| Formula | Space group | Functional | Imaginary part of the dielectric constant due to interband transitions at 1.25 eV |
|---|---|---|---|
| LaIrPdAg | F-43m | ML-DFT-r2SCAN | 27.0 |
| HfPd6Ag6 | Immm | ML-DFT-r2SCAN | 26.7 |